Machine-learning estimates, not calculations

ML-estimated HSE06 predicts that a complex of an interstitial Cu atom and the Mn-on-Ga substitution at nearest-neighbour separation in wurtzite GaN has a binding energy when E_F lies at the conduction band's bottom of 0.96 eV.